Estimates from a network trained on simulations for materials that may not exist (not first-principles results).

| crystal | symmetry | system | method | result |
|---|---|---|---|---|
| ThHfTa2C4 (thorium hafnium tantalum carbide) | R3m, #160 | (01-18)-oriented surface | an ML model of the study of adsorption in HSE06+D4 (starting from r2SCAN+rVV10's structures) | HSE06+D4 adsorption energy of sulfur -2.40 eV |
| SmSc3O6 (samarium scandium oxide) | Ia-3, #206 | (111)-oriented surface | ML-RPBE | ΔE_C (RPBE) 4.54 eV |